Rough figures, taken from calculations and perturbed at random

According to approximate HSE06 hybrid DFT, a magnesium-for-silicon substitution neighboring the hydrogen interstitial in 4H-SiC (P6_3mc) has a (0/-) CTL below the CBM of 2.49 eV.
At the approximate HSE06 hybrid DFT level, a titanium-for-hafnium substitution neighboring a hafnium vacancy in zircon-type HfSiO4 (remark: the host may rearrange around Ti_Hf–v_Hf(+1)) shows a (+/0) CTL below the CBM of 6.73 eV.